# A fitted model's guesses for real and hypothetical materials (not first-principles results)

ML-r2SCAN predicts that intermetallic SrMg5Sn3 in #63 has an imaginary dielectric function ε2 (interband only) at 1.5 eV of 16. ML-r2SCAN predicts that LaAgGa4 in Cmcm has an imaginary dielectric function ε2 (interband only) at 1.5 eV of 38. ML-r²SCAN+rVV10 predicts that yttrium uranium phosphide (Y3UP5) in #193 has an imaginary dielectric function ε2 (interband only) at 1.5 eV of 14. ML-r2SCAN predicts that lanthanum tantalum tin nitride (LaTaSnN) in #164 has an imaginary dielectric function ε2 (interband only) at 1.5 eV of 20. ML-r2SCAN gives intermetallic ZrAuSn in #187 an imaginary dielectric function ε2 (interband only) at 1.5 eV of 24. ML-r2SCAN predicts that Sc3Ag3BSb5 in #14 has an imaginary dielectric function ε2 (interband only) at 1.5 eV of 24. ML-r2SCAN predicts that intermetallic Mn4CoPd3 in #38 has an imaginary dielectric function ε2 (interband only) at 1.5 eV of 28. ML-r2SCAN gives Li4MgGe in P3m1 an imaginary dielectric function ε2 (interband only) at 1.5 eV of 13.